| formula | space group | case | functional | result |
|---|---|---|---|---|
| CaLa$_{2}$V | #63 | - | ML-r²SCAN | absorptive part of the interband relative permittivity at 3 eV 9 |
| CaKSrTe$_{4}$Y | #74 | H$_{i}$ defect | ML-r2SCAN+rVV10, against HSE06's band edges | depth of the deepest CTL from the closest band edge 0.8 eV |
| GeP$_{2}$Si$_{3}$Te$_{4}$Y$_{10}$ | #11 | - | ML-r2SCAN+rVV10 | absorptive part of the interband relative permittivity at 0.5 eV 3.3 |
| BrCd$_{2}$CoO$_{3}$ | #129 | - | ML-r²SCAN | spin-wave bandwidth 89 meV |